# Properties predicted by machine learning for materials that may not exist (not first-principles results)

Compound  Functional  Remark  Hole barrier [eV]
film of Hf3Si2 on InGaP2 (110)  ML-r2SCAN with HSE06 band edges  this method failed a lab check  0.96